Estimates from a network trained on simulations (not first-principles results).

## alumina/NRu interface
ML-r2SCAN results
remark: a learned potential made the glass; this method failed a lab check
effective work function: 4.27 eV

## La2Zn4AgAl3 (P-4m2, No. 115)
ML-r2SCAN results
plasma frequency: 4.44 eV

## zirconia/crystalline WZrN2 interface
ML-r2SCAN results
remark: a learned potential made the glass; this method failed a lab check
effective work function: 4.16 eV

## Li4B2O5 (C2/c, No. 15)
ML-r²SCAN+rVV10 results
bulk modulus: 73 GPa

## a-SnO2-ZnO-GeO2 (molar ratio 62:26:12)
ML-r²SCAN+rVV10 results
remark: a learned potential made the glass
density: 6.16 g/cm³

## CaTe2F10 (P-3, No. 147)
ML-HSE06 results
estimated band gap: 6.55 eV

## Hf3Ni3Bi4 (I-43d)
ML-HSE06 results
estimated band gap: 0.74 eV

## a-Si84As16
an ML model of a learned potential results
density: 3.84 g/cm³

## CeY2H6 (I4/mmm, No. 139)
ML-r2SCAN results
bulk modulus: 76 GPa

## La3Ga2P (Cmmm)
ML-r2SCAN results
bulk modulus: 59 GPa

## SbTe2As3Pd8S6 (P63/mmc)
ML-r²SCAN+rVV10 results
energy of formation: -0.33 eV per atom

## Cr in hcp Co at 400 K
ML-r2SCAN results
free energy of segregation to grain boundaries: -0.19 eV

## Mg2Ir (I4/mmm, No. 139), (001) facet
an ML model of the study of adsorption in HSE06 (starting from r²SCAN's structures) results
adsorption energy of CO by HSE06: -0.91 eV

## ML platinum ditelluride on a vanadium diselenide electrode
ML-r²SCAN+rVV10 with HSE06 band edges results
remark: this method failed a lab check
electron barrier: 0.83 eV

## HfCo3 (Pm-3m)
ML-r2SCAN results
energy of formation: -0.07 eV per atom

## SnSiTe2 (Pm)
ML-r²SCAN+rVV10 results
remark: without LO-TO splitting
top optical phonon: 226 cm⁻¹